Predictions of a model fitted to DFT (not simulated directly).

Ir2GaB2 (I4/mmm, #139) was studied in ML-r²SCAN, where its elastic shear modulus equals 97 GPa.

Within ML-r2SCAN+rVV10 with HSE06 band edges, TiSi(001)/ferroelectric orthorhombic ZrO2(110) (remark: this method failed a lab check) is found to have an n-type Schottky barrier height of 1.42 eV.